A fitted model's guesses for known or invented materials

Within ML-r²SCAN, MoN5Zr3 (C2/m) is found to have a formation enthalpy of -1.5 eV atom⁻¹.

A (211) slab of Ag6Ca12Ga (Im-3) was studied in ML-GGA-PBEsol, where its work function Φ equals 2.9 eV.

A Ga vacancy in CdGa16Sb16Se4Zn3 (R3m) (in the growth regime where the defect forms most readily) was studied in ML-r2SCAN with HSE06 band edges (remark: further charges may be stable), where its defect formation energy with EF halfway between the VBM and CBM equals 1.4 eV.

Within ML-r²SCAN, Ca3Ga3GePd2 (P-3m1) is found to have a predicted E_gap of 0.0 eV.

A neutral Te vacancy in Pt3Te4 (R-3m) (Te-rich growth conditions) was studied in ML-r2SCAN+rVV10, where its energy of formation equals 2.1 eV.

Within ML-r²SCAN, AgHf2Pd (Cmcm) is found to have a plasma frequency of 3.2 eV.

CuHF3 (P21/c) was studied in ML-r²SCAN (remark: without LO-TO splitting), where its highest Γ-point phonon frequency equals 2786 cm^-1.

BaCu4O8Sr3 (P1) was studied in ML-r2SCAN+U, where its formation enthalpy equals -1.9 eV atom⁻¹.

amorphous La57Al43 oxynitride with 28% N was studied in ML-r2SCAN with HSE06's shift (remark: a learned potential made the glass; this method failed a lab check), where its predicted E_Tauc equals 3.6 eV.

A (100) slab of O6RaV2 (Pmn2_1) was studied in ML-r²SCAN, where its surface energy per unit area equals 0.5 J m-2.

A (131) slab of CoO8P2Sr (C2/m) (from the bulk band edges) was studied in ML-HSE, where its E_vac − E_VBM equals 8.7 eV.

amorphous Fe83P9Ga8 was studied in ML-r²SCAN (remark: a learned potential made the glass), where its mass density equals 7.4 g/cm3.

Within ML-r2SCAN+rVV10, AcRbSe2 (R-3m) (remark: without LO-TO splitting) is found to have a highest Γ-point phonon frequency of 152 cm^-1.

amorphous Si57Sn30Y13 oxide was studied in ML-r2SCAN with HSE06's shift (remark: a learned potential made the glass; this method failed a lab check), where its predicted E_Tauc equals 4.4 eV.

Within ML-r2SCAN+U, a (032) slab of AsNiO3 (P1) is found to have an E_vac − E_VBM of 6.5 eV.

Fe2O7Ti2 (C2/m) (300 K) was studied in ML-r2SCAN+U, where its isotopically pure lattice thermal conductivity equals 5 W/(m·K).

A (312) slab of As3Ni3Sr (Pm-3) was studied in ML-RPBE, where its adsorption energy of atomic nitrogen at the GGA-RPBE level equals 0.9 eV.

F on the O site in tin dioxide (SnO2) (P4_2/mnm) was studied in ML-HSE (remark: further charges may be stable), where its (0/1−) level relative to the valence band maximum equals 3.3 eV.

Within ML-r²SCAN, Sc8NAs3Te4 (R-3m) is found to have a plasma frequency of 2.8 eV.

amorphous W0.68Al0.17Si0.15O2.595 was studied in ML-r2SCAN with HSE06's shift (remark: a learned potential made the glass; this method failed a lab check), where its predicted E_Tauc equals 4.2 eV.

Within ML-r2SCAN+rVV10, Br3ClH2Y2 (R3) is found to have a shear modulus of elasticity of 15 GPa.

Within ML-r2SCAN+rVV10 with HSE06 band edges, Pt(111) on BeAl2O4(100) (olivine structure) is found to have a Schottky barrier to the conduction band of 5.9 eV.

CaO2Sr (R-3m) was studied in ML-TASK, where its predicted E_gap equals 5.2 eV.

Ag9Pt2Sn6Sr7 (P-6m2) was studied in ML-r²SCAN, where its predicted E_gap equals 0.0 eV.